| compound | theory | remark | ΔE_form [eV/atom] |
|---|---|---|---|
| amorphous Ge36Ga64 | ML-r²SCAN+D3 | a learned potential made the glass | -0.4 |
| amorphous Sb83La9Sr8 oxide | ML-r²SCAN | a learned potential made the glass | -2.0 |
| amorphous Ga₀.₀₈Ge₀.₄₉Se₀.₂₄S₀.₁₉ | ML-r²SCAN+D3 | a learned potential made the glass | -0.2 |
| amorphous Ga₀.₅₃As₀.₁₆Te₀.₃₁ | ML-r²SCAN+D3 | a learned potential made the glass | -0.3 |
| amorphous LaSiTaOxNy (La:Si:Ta = 46:39:15, O:N = 78:22) | ML-r²SCAN | a learned potential made the glass | -2.9 |
| amorphous Ge₀.₀₉Sb₀.₀₇Te₀.₅₅Se₀.₂₉ | ML-r²SCAN+D3 | a learned potential made the glass | 0.0 |
| amorphous Ga₀.₀₆Ge₀.₁₅As₀.₄₈Te₀.₂₆Se₀.₀₅ | ML-r²SCAN+D3 | a learned potential made the glass | 0.0 |
| amorphous SiSrYOxNy (Si:Sr:Y = 75:15:10, O:N = 63:37) | ML-r²SCAN | a learned potential made the glass | -2.3 |
| amorphous Ge₀.₅₇Mg₀.₄₃O₁.₅₇ | ML-r²SCAN | a learned potential made the glass | -2.4 |
| amorphous Si₀.₁₁Sb₀.₀₉Te₀.₈ | ML-r²SCAN+D3 | a learned potential made the glass | 0.1 |
| amorphous As92Mg8 oxynitride with 16% N | ML-r²SCAN | a learned potential made the glass | -1.6 |
| amorphous Ge₀.₂Si₀.₁₆Sb₀.₀₈Se₀.₅₆ | ML-r²SCAN+D3 | a learned potential made the glass | -0.2 |
| amorphous Sb13Ga15S65Se7 | ML-r²SCAN+D3 | a learned potential made the glass | -0.3 |
| amorphous SiTaOxNy (Si:Ta = 63:37, O:N = 71:29) | ML-r²SCAN | a learned potential made the glass | -2.3 |
| amorphous Mg66Al12Si12Ta10 oxide | ML-r²SCAN | a learned potential made the glass | -2.9 |
| amorphous Ta₀.₅₄Al₀.₂₃Si₀.₂₃O₂.₁₅₅ | ML-r²SCAN | a learned potential made the glass | -3.0 |
| amorphous SiMgOxNy (Si:Mg = 94:6, O:N = 92:8) | ML-r²SCAN | a learned potential made the glass | -2.7 |
| amorphous Se51Ga7Sb6Te36 | ML-r²SCAN+D3 | a learned potential made the glass | -0.1 |
| amorphous As₀.₂₄Sb₀.₂₁Te₀.₂₄S₀.₃₁ | ML-r²SCAN+D3 | a learned potential made the glass | 0.0 |
| amorphous SiTaMgOxNy (Si:Ta:Mg = 55:35:10, O:N = 91:9) | ML-r²SCAN | a learned potential made the glass | -2.7 |
| amorphous MgSiOxNy (Mg:Si = 53:47, O:N = 61:39) | ML-r²SCAN | a learned potential made the glass | -2.2 |
| amorphous Y₀.₄₅Si₀.₂₉Sc₀.₁₈Ti₀.₀₈O₁.₆₈₅ | ML-r²SCAN | a learned potential made the glass | -3.5 |
| amorphous Si₀.₄₉Mg₀.₄₆Ti₀.₀₅O₁.₅₄ | ML-r²SCAN | a learned potential made the glass | -2.9 |
| amorphous Ti58As23Y19 oxide | ML-r²SCAN | a learned potential made the glass | -2.8 |